Rough figures, taken from calculations and perturbed at random

* magnesium monoxide, substitutional B impurity at the Mg site paired with H in an interstitial position: approximate HSE06 hybrid DFT binding energy of the complex (energy cost of separating the pair) for neutral pair from neutral constituents 6.4 eV
* 4H-carborundum, substitutional Sc impurity at the Si site paired with a substitutional Sc impurity at the Si site: approximate HSE06 hybrid DFT binding energy of the complex (energy cost of separating the pair) for Sc_Si^-1 + Sc_Si^0 -> (Sc_Si–Sc_Si)^-1 0.14 eV